At the ML-r2SCAN+rVV10 level, KGaAs<sub>4</sub> (potassium gallium arsenide) in Pnma, No. 62 shows a mean linear thermal expansion at 300 K of 13.7 ppm/K.